Neither calculated nor measured, every value below is a machine-learned model's estimate of what the named method would find. Some random noise has been added.

Evaluating the pair binding energy (energy of the isolated neutral defects minus that of the neutral pair) for the N_i defect with an interstitial Al atom as its nearest neighbour in SiGe, ordered as zinc blende (the real alloy is random) with ML-estimated HSE06 gives 2.9 eV.
Within the ML-estimated HSE06 approximation, the neutral-state binding energy for the Li interstitial and substitutional Sr on the Si site on neighbouring sites in silicon takes the value about 1.8 eV.
The entry for Mo occupying one Ge site in the first coordination shell of a single Li atom replacing Ge in Ge (Fd-3m) records the ML-estimated HSE06 neutral binding energy (referenced to the two isolated neutral defects, positive if pairing is favoured) as about 1.6 eV.
The ML-estimated HSE06 prediction for the neutral-interstitial binding energy of interstitial Na trapped by a monovacancy with one Al substituted in its first shell in germanium is 1.2 eV.
Within ML-estimated HSE06, the binding energy (neutral pair relative to its separate neutral parts, positive if bound) for a complex of interstitial O and Zr at a site normally held by Ge at nearest-neighbour separation in germanium comes to 1.92 eV.
When the nearest-neighbour pair of substitutional Cr on the Ge site and a single Zn interstitial in germanium is treated with ML-estimated HSE06, the neutral-pair binding energy is 2.0 eV.
Estimated binding energy (neutral pair relative to its separate neutral parts, positive if bound) for one Al atom in an interstitial position with the Ru_Ge substitutional defect as its nearest neighbour in SiGe (F-43m) (ML-estimated HSE06): 2.6 eV.
For the Sn_Ge substitutional defect as a nearest neighbour of S on the Ge sublattice in Ge (Fd-3m), the pair binding strength (energy by which the neutral pair lies below its separate neutral constituents) at the ML-estimated HSE06 level of theory is 0.5 eV.
We consider an empty Ge lattice site immediately neighbouring one Fe atom in an interstitial position in germanium, for which the ML-estimated HSE06 association energy (energy released on pairing, with all species neutral) is 3.3 eV.
If you need the pair binding energy for SiGe, ordered as zinc blende (the real alloy is random) containing Au at an interstitial site and a single Zn interstitial as nearest neighbours (remark: all defects neutral), ML-estimated HSE06 gives 1.18 eV.
Checked the ML-estimated HSE06 pair stabilization energy (energy saved by combining two neutral defects into a neutral complex) for In on a host lattice site in the first coordination shell of one Zr atom in place of a host Ge atom in germanium and got -0.2 eV.
With ML-estimated HSE06, the neutral-pair binding energy for the nearest-neighbour configuration of substitutional Te and the Sc-on-Si substitution in Si (Fd-3m) is 3.0 eV.
The pairing energy (isolated neutral defects minus neutral pair, positive if bound) for the 1NN complex of Y on the Ge sublattice with substitutional Sn on the Ge site in Ge, according to ML-estimated HSE06, is 0.6 eV.
For the pair dissociation energy (energy needed to split the neutral pair into isolated neutral defects) for Sn substituting for Ge paired with a single Ba atom replacing Ge at nearest-neighbour distance in Ge (Fd-3m), the ML-estimated HSE06 value is 0.31 eV.
With ML-estimated HSE06, the binding energy for an extra Ag atom between lattice sites as a nearest neighbour of a single Fe atom replacing Si in SiGe, ordered as zinc blende (the real alloy is random) (remark: all defects neutral) is 1.9 eV.
This section concerns the vanadium interstitial held at a complex of one vacancy and four N on adjoining lattice sites in Si, whose neutral-interstitial binding energy in ML-estimated HSE06 is 0.4 eV.
